Estimated by a model fitted to DFT

formula  method  work of separation per unit area [J/m^2]
R32 Ni3S2(10-11) on Pm-3m HfRu(100)  ML-predicted r²SCAN+rVV10  3.53